Surrogate-model predictions

1. NaCl-type ThSe(100) deposited on cubic YPd₃(100): estimated r2SCAN+rVV10 W_sep 2.9 J/m²